Estimates, from a fitted model

# ML-estimated nanoindentation hardness [HV]; ML-estimated mean atomic volume [Å³]; ML-estimated formation energy [eV/atom]; ML-estimated melting temperature [kelvin]; ML-estimated thermal conductivity [W/(m K)]
B$_4$ErZr, 1607 10.92 -0.94 2921 67
AuGeTe, 340 23.5 -0.08 805 9.9
FeN2, 1703 8.07 0.14 1327 47.2
TmBr3 (R-3), 72 33.5 -2.16 1175 1.36
Ga$_5$O$_{24}$Ta$_3$Y$_6$, 1084 12.04 -3.22 2074 1.81
Ag$_4$Si$_2$Zr$_3$, 583 17.96 -0.49 1710 3.00
Mg6Ag, 91 21.6 -0.05 840 109
B$_6$Ir$_{12}$Sc, 1393 12.33 -0.30 1985 13.3
CdAl2HgS5, 264 22.4 -0.97 1260 1.07
AlIn$_2$O$_2$, 511 16.17 -1.76 1121 10.6
Al9In2Sb10As, 372 29.2 -0.27 1127 6.2
Gd$_{0.7}$Y$_{0.3}$B$_{5.9}$ (Pm-3m), 1974 9.96 -0.46 2801 31.9
Ta$_{0.99}$Re$_{0.01}$, 124 18.06 -0.03 3187 51
ScCo2Ge, 899 13.29 -0.61 1690 24.5
Eu(HS)3, 193 16.44 -0.89 729 2.12
Zr$_5$Al$_{2.09}$Si$_{0.91}$, 913 19.93 -0.65 2025 8.6
Bi$_4$O$_{19}$Rh$_6$Zr$_2$, 832 12.07 -1.59 1603 2.72
CuHoS$_3$Sr, 293 21.6 -1.92 1586 1.57
C$_5$La$_6$, 447 22.4 -0.40 1683 2.57
Hf$_{0.1}$Ta$_{0.9}$C$_{0.94}$, 2162 11.20 -0.77 3886 35.6
ErScO3, 937 12.17 -3.94 2398 2.78
bismuth(II) oxide, 217 17.99 -1.03 1064 17.1
Sb$_{0.3221}$Al$_{2.6064}$Ni$_{2.0495}$Fe$_{0.022}$, 981 13.73 -0.56 1558 39.9
BiK, 54 39.1 -0.44 815 4.20